Approximate values from a learned model for known or invented materials:

[ML-r2SCAN] ScZr₂AgN (space group P4/mmm, #123): minimum unscreened plasma energy over polarizations = 3.0 eV